{"formula": "TbLuFeAlO6", "sg": "P-1", "xc": "ML-hybrid DFT (HSE06)", "electronic permittivity": 4.30}